BeSiAsP [Cc, monoclinic], vacancy on the As sublattice
functional: ML-hybrid DFT (HSE06)
remark: further charges may be stable
transition level above valence band (0/-1): 1.46 eV

Lu₂Te₂O₅(TeO₃)₂ [R3̄m, rhombohedral], interstitial Te
functional: ML-hybrid DFT (HSE06)
remark: further charges may be stable
transition level above valence band (0/-1): 2.91 eV

Ge/In₀.₀₆₂₅Al₀.₅₆₂₅Ga₀.₃₇₅As₀.₇₅P₀.₂₅ heterostructure on a (110) GaAs substrate
functional: ML-HSE06+SOC
remark: this method failed a lab check
electron barrier from the first layer into the second: 0.21 eV

magnesium beryllium selenide (Mg₃BeSe₄) [I4̄2m, tetragonal], antisite Be on the Mg sublattice
functional: ML-r2SCAN with HSE06 band edges
remark: further charges may be stable
transition level above valence band (+1/0): 0.14 eV

β-AlₓIn₁₋ₓGaO₃ (x = 0.75)/β-Al₁.₂₅In₀.₅Ga₀.₂₅O₃ heterostructure on a (010) β-Al₀.₅Ga₁.₅O₃ substrate
functional: an ML model of a dielectric-dependent hybrid+SOC
remark: this method failed a lab check
hole barrier from the first layer into the second: 0.15 eV

1L-InSe supported on Ir(111)
functional: ML-r2SCAN+rVV10 with HSE06 band edges
remark: this method failed a lab check
electron barrier: 0.55 eV

P-3m1 PdTe2(0001) on I4/mcm TlInTe2(100)
functional: ML-r2SCAN+rVV10 with HSE06 band edges
remark: this method failed a lab check
electron barrier: 0.16 eV

HGaO₂(110) [Pna2₁, orthorhombic], from the bulk band edges
functional: ML-hybrid DFT (HSE06)
ionization potential: 9.18 eV

In₀.₄₃₇₅Al₀.₅₆₂₅As₀.₄₃₇₅P₀.₅₆₂₅/In₀.₀₆₂₅Al₀.₉₃₇₅As₀.₃₇₅P₀.₆₂₅ heterostructure on a (001) InAs₀.₃₇₅P₀.₆₂₅ substrate
functional: ML-HSE06+SOC
remark: this method failed a lab check
electron barrier from the first layer into the second: -0.25 eV

tetragonal SrS₂(112)/tetragonal CuInS₂(101)
functional: ML-r2SCAN+rVV10 with HSE06 band edges
valence offset (film less substrate): 0.04 eV

calcium magnesium tin oxide (Ca₃MgSn₂O₈) [C2/c, monoclinic]
functional: ML-DFT (r2SCAN)
mean electron mass: 0.41 electron masses

intermetallic HfRh₂Zn [Fm3̄m, cubic]
functional: ML-DFT (LDA)
energy of formation: -0.86 eV per atom

Ti₃Sn₄Pb₃I₂₄O [I4/m, tetragonal]
functional: ML-r2SCAN+rVV10
shear modulus: 6.5 GPa

Na₃Ag₂Ru₃Rh₅O₁₆ [P1, triclinic]
functional: ML-DFT (r2SCAN)
bulk modulus: 122 GPa

intermetallic La₂Ag₂Sn₃ [Cmcm, orthorhombic]
functional: ML-DFT (r2SCAN)
plasma frequency: 2.18 eV

Ag3Sn on GaN(10-10)
functional: ML-r2SCAN with HSE06 band edges
remark: this method failed a lab check
electron barrier: 1.16 eV

glassy (B₂O₃)₀.₆(TeO₂)₀.₄
functional: ML-r2SCAN+rVV10
remark: a learned potential made the glass
formation energy: -2.09 eV/atom

strontium copper uranium sulfide (Sr₂CuUS₅) [Cmc2₁, orthorhombic]
functional: ML-DFT (r2SCAN)
static permittivity: 16.9

β-Al₀.₅In₀.₂₅Ga₁.₂₅O₃/β-(AlₓGa₁₋ₓ)₂O₃ (x = 0.625) heterostructure on a (2̄01) β-Ga₂O₃ substrate
functional: an ML model of a dielectric-dependent hybrid+SOC
remark: this method failed a lab check
electron barrier from the first layer into the second: 0.74 eV

MgZn2N2 [P-3m1], Co on Mg's site
functional: ML-DD-RSH-CAM
remark: further charges may be stable
transition level above valence band (0/-1): 1.84 eV

monolayer BiOCl on Cu(111)
functional: ML-r2SCAN+rVV10
unrelaxed work of separation: 0.41 J/m²

InSiO3 [P-31m], (10-11) surface, from the bulk band edges
functional: ML-DFT (r2SCAN)
ionization potential: 6.94 eV

In₂Bi₂Sb₂Te₅S₄(203) [Pnma, orthorhombic]
functional: ML-DFT (r2SCAN)
ionization potential: 5.34 eV

As₂S₃ (arsenic(III) sulfide) [P3̄m1, trigonal]
functional: ML-r2SCAN+rVV10
bulk modulus: 39.9 GPa

indium molybdenum telluride (InMo₆Te₆) [C2/m, monoclinic], (301) slab
functional: ML-r2SCAN+rVV10
work function: 4.82 eV

lithium zinc indium selenide (LiZn₂InSe₄) [I4̄2m, tetragonal]
functional: ML-DFT (r2SCAN)
electronic permittivity by r2SCAN: 5.94

β-AlInₓGa₁₋ₓO₃ (x = 0.5)/β-Al₁.₂₅In₀.₅Ga₀.₂₅O₃ heterostructure on a (2̄01) β-AlIn₀.₂₅Ga₀.₇₅O₃ substrate
functional: an ML model of a dielectric-dependent hybrid+SOC
remark: this method failed a lab check
hole barrier from the first layer into the second: 0.13 eV

CaSi on Ga2AsP(001)
functional: ML-DFT (r2SCAN)
interface energy: -0.43 J/m²

amorphous Ag38Ta36Al17Sn9 oxide
functional: ML-DFT (r2SCAN)
remark: a learned potential made the glass
static dielectric constant: 16.8

1L-ZrS₂ supported on Bi(0001)
functional: ML-r2SCAN+rVV10 with HSE06 band edges
remark: this method failed a lab check
electron barrier: 0.25 eV

PrNb2Ir2 [I4/mmm], neutral Nb vacancy, Nb-rich
functional: ML-DFT (r2SCAN)
defect formation energy: 2.35 eV

glassy Ge₃₃Sb₂₁Te₃₆Se₁₀ (at.%)
functional: ML-DFT (r2SCAN)
remark: a learned potential made the glass
static dielectric constant: 35.3